Compound; Theory; Remark; Interfacial cleavage energy [J/m^2]
ruthenium aluminide (110) on top of Ti-ended orthorhombic perovskite-type calcium titanate (010); ML-r²SCAN+rVV10; this method failed a lab check; 1.6
cobalt(0001) on top of Co-ended FeSi-type cobalt monosilicide (111); ML-r²SCAN+rVV10; this method failed a lab check; 3.8
platinum(001) on top of silica(0001) (quartz type); ML-r²SCAN+rVV10; this method failed a lab check; 0.4
Ir(001) on Nb-ended Nb2AlC(0001) (211 MAX structure); ML-r²SCAN+rVV10; this method failed a lab check; 6.6
CuPd(110) on top of rock salt-type magnesium oxide (001); ML-r²SCAN+rVV10; this method failed a lab check; 1.0
potassium(110) on top of wolframite-type zinc tungstate (010); ML-r²SCAN+rVV10; this method failed a lab check; 0.8
lithium(110) on top of wurtzite-type beryllium oxide (101̄0); ML-r²SCAN+rVV10; this method failed a lab check; 0.6
ruthenium aluminide (110) on top of Ti-ended tetragonal perovskite-type lead titanate (100); ML-r²SCAN+rVV10; this method failed a lab check; 1.7
rhenium(0001) on top of V-ended A15-type trivanadium silicide (001); ML-r²SCAN+rVV10; this method failed a lab check; 4.9
nickel monoaluminide (110) on top of aluminium diboride-type scandium diboride (101̄1); ML-r²SCAN+rVV10; this method failed a lab check; 2.9
chromium(110) on top of delafossite-type PdCoO₂(011̄1); ML-r²SCAN+rVV10; this method failed a lab check; 3.6
iridium(111) on top of C40-type tantalum disilicide (112̄1); ML-r²SCAN+rVV10; this method failed a lab check; 5.0
iridium(111) on top of Si-ended FeSi-type cobalt monosilicide (111); ML-r²SCAN+rVV10; this method failed a lab check; 4.1
thallium(0001) on top of rutile-type magnesium fluoride (100); ML-r²SCAN+rVV10; this method failed a lab check; 0.2
iridium(111) on top of spinel-type magnesium gallate (001); ML-r²SCAN+rVV10; this method failed a lab check; 1.0
chromium(110) on top of thortveitite-type yttrium disilicate (110); ML-r²SCAN+rVV10; this method failed a lab check; 1.4
copper(111) on top of rock salt-type niobium carbide (001); ML-r²SCAN+rVV10; this method failed a lab check; 2.4
bismuth(0001) on top of ζ-Fe2N-type divanadium carbide (110); ML-r²SCAN+rVV10; this method failed a lab check; 2.1
Mo(110) on LaInO3(010) (orthorhombic perovskite structure); ML-r²SCAN+rVV10; this method failed a lab check; 3.1
CuPd(110) on top of scheelite-type YLF(101); ML-r²SCAN+rVV10; this method failed a lab check; 0.5
CuAu(101) on top of MnP-type nickel monosilicide (111); ML-r²SCAN+rVV10; this method failed a lab check; 2.6
aluminum(001) on top of TiSi-ended Mn5Si3-type pentatitanium trisilicide (101̄1); ML-r²SCAN+rVV10; this method failed a lab check; 2.7
rhodium(111) on top of Mo-ended CuAl2-type dimolybdenum boride (001); ML-r²SCAN+rVV10; this method failed a lab check; 5.8
Ir(111) on V2C(110) (ζ-Fe2N structure); ML-r²SCAN+rVV10; this method failed a lab check; 5.0
cobalt(0001) on top of rhenium diboride-type rhenium diboride (101̄0); ML-r²SCAN+rVV10; this method failed a lab check; 4.7
tin(100) on top of rhombohedral trifluoride-type aluminum fluoride (011̄2); ML-r²SCAN+rVV10; this method failed a lab check; 0.3
lead(001) on top of Mo-ended A15-type trimolybdenum silicide (001); ML-r²SCAN+rVV10; this method failed a lab check; 2.0
Mg(0001) on SnO2(110) (rutile structure); ML-r²SCAN+rVV10; this method failed a lab check; 2.5
lead(111) on top of β-YF3-type yttrium fluoride (111); ML-r²SCAN+rVV10; this method failed a lab check; 0.3
thallium(0001) on top of rutile-type iridium oxide (101); ML-r²SCAN+rVV10; this method failed a lab check; 1.6
molybdenum(110) on top of MnP-type nickel germanide (210); ML-r²SCAN+rVV10; this method failed a lab check; 3.5
molybdenum(110) on top of trigonal boria-type boron oxide (011̄1); ML-r²SCAN+rVV10; this method failed a lab check; 0.8